Estimated by a model fitted to DFT

Within ML-hybrid DFT (HSE06), Sr at the Hf position next to Co in an interstitial position in monoclinic hafnium dioxide (P21/c) is found to have a pair binding energy (Sr(Hf)′′ + Co(i)^•• → (Sr(Hf)–Co(i))^×, positive = bound) of 1.3 eV.
Within ML-hybrid DFT (HSE06), Cl at the O position next to Nb at the Al position in α-aluminium oxide is found to have a pair binding energy (Cl(O)^• + Nb(Al)^•• → (Cl(O)–Nb(Al))^•••, positive = bound) of -0.73 eV.
S at the N position next to Mn in an interstitial position in gallium mononitride was studied in surrogate hybrid DFT (HSE06), where its pair binding energy (S(N)^• + Mn(i)^••• → (S(N)–Mn(i))^••••, positive = bound) equals -1.88 eV.
Within ML-estimated hybrid DFT (HSE06), a Li substitutional next to a Sn substitutional in germanium is found to have a pair binding energy (Li(Ge)′′′ + Sn(Ge)^× → (Li(Ge)–Sn(Ge))′′′, positive = bound) of -0.06 eV.